{"formula": "N18Cl8F2S2", "sg": "P21/c", "xc": "ML-r²SCAN+rVV10", "electron density-of-states effective mass [mₑ]": 7.7}
{"formula": "Pca21 HfO2(110) on P21/m ZrS3(001)", "xc": "ML-r²SCAN+rVV10 with HSE06 band edges", "conduction band offset (film relative to the substrate) [eV]": 4.12}
{"formula": "La2BaAlGeSi", "sg": "P63mc", "xc": "ML-DFT (r2SCAN)", "density of states at the Fermi level [per eV per atom]": 0.490}
{"formula": "Ba2MnCl6", "sg": "R-3", "xc": "ML-r²SCAN+U+rVV10", "c-axis electron effective mass [mₑ]": 5.4}
{"formula": "C2H6ClPdTe", "sg": "P21/c", "xc": "ML-r²SCAN+rVV10 shifted to the HSE06 gap", "birefringence value (Δn) at λ = 589 nm": 0.62}
{"formula": "Ca2CdI6", "sg": "R-3m", "xc": "ML-r²SCAN+rVV10 shifted to the HSE06 gap", "photon energy hν at the 1 per micron onset of direct absorption [eV]": 3.52}
{"formula": "Te2S", "sg": "C2", "xc": "ML-r²SCAN+rVV10", "mean sound speed [km s⁻¹]": 1.68}
{"formula": "Al2Ir5GaB2", "sg": "P4/mbm", "xc": "ML-DFT (r2SCAN)", "root-mean-square Fermi velocity [×10⁵ m/s]": 5.18}
{"formula": "Ti5TaNb6", "sg": "Cmmm", "xc": "ML-DFT (r2SCAN)", "A^U": 0.55}
{"formula": "germanium(IV) sulfide", "sg": "R3m", "xc": "ML-r²SCAN+rVV10 and r²SCAN", "highest LO frequency of the IR-active modes [cm^-1]": 402}
{"formula": "Ba2Cd2SnAs4", "sg": "C2/m", "xc": "ML-r²SCAN+rVV10", "D(EF) with spin-orbit interaction [per eV per atom]": 0.068}
{"formula": "SrPt2Ge3", "sg": "P6/mmm", "xc": "ML-DFT (r2SCAN)", "density of states at the Fermi level [per eV per atom]": 0.356}